{"formula": "Cu3ScAs2", "sg": "R3m", "xc": "ML-r2SCAN", "phonon-limited resistivity at 300 K [μΩ cm]": 49}
{"formula": "Ti5C6", "sg": "Cmmm", "xc": "ML-PBEsol", "phonon-limited resistivity at 300 K [μΩ cm]": 16.5}
{"formula": "Cu5Na2Cs14Te2S4", "sg": "Pmma", "xc": "ML-r2SCAN", "phonon-limited resistivity at 300 K [μΩ cm]": 77}
{"formula": "rhodium monosulfide (RhS)", "sg": "P6_3/mmc", "xc": "ML-r2SCAN", "phonon-limited resistivity at 300 K [μΩ cm]": 28.4}
{"formula": "PdScSi", "sg": "P6_3/mmc", "xc": "ML-r2SCAN", "phonon-limited resistivity at 300 K [μΩ cm]": 30.0}
{"formula": "SrAs2", "sg": "P6_3/mmc", "xc": "ML-r2SCAN", "phonon-limited resistivity at 300 K [μΩ cm]": 87}
{"formula": "Ir3NiFe6Ga2Ca", "sg": "P-1", "xc": "ML-PBEsol + SOC", "phonon-limited resistivity at 300 K [μΩ cm]": 54}
{"formula": "Ga2TiZr6", "sg": "P-62m", "xc": "ML-r2SCAN", "phonon-limited resistivity at 300 K [μΩ cm]": 96}
{"formula": "AuW2Ag", "sg": "Fm-3m", "xc": "ML-r2SCAN", "phonon-limited resistivity at 300 K [μΩ cm]": 15.4}
{"formula": "Ac4AsTe3", "sg": "Cmmm", "xc": "ML-PBEsol", "phonon-limited resistivity at 300 K [μΩ cm]": 25.6}
{"formula": "Pt2Sb", "sg": "P4/nmm", "xc": "ML-r2SCAN", "phonon-limited resistivity at 300 K [μΩ cm]": 32.1}
{"formula": "SnCuHf", "sg": "Pnma", "xc": "ML-r2SCAN", "phonon-limited resistivity at 300 K [μΩ cm]": 34.5}
{"formula": "LiYGe", "sg": "Pnma", "xc": "ML-PBEsol + SOC", "phonon-limited resistivity at 300 K [μΩ cm]": 75}
{"formula": "MnNb3Te6", "sg": "P6322", "xc": "ML-PBEsol", "phonon-limited resistivity at 300 K [μΩ cm]": 137}
{"formula": "Mo10PaThN8", "sg": "Amm2", "xc": "ML-r2SCAN", "phonon-limited resistivity at 300 K [μΩ cm]": 66}
{"formula": "Ga3Ba2Si", "sg": "Pmma", "xc": "ML-PBEsol", "phonon-limited resistivity at 300 K [μΩ cm]": 91}